Estimates for ideal, clean interfaces

With ML-r2SCAN+rVV10, we obtain for P42/mnm MoO2(100) on P-6m2 WC(10-10) an ideal work of separation of 1.73 J/m².
With ML-r2SCAN+rVV10, we obtain for ZrSi$_{2}$(001) with a ScS(100) overlayer an ideal work of separation of 1.73 J/m².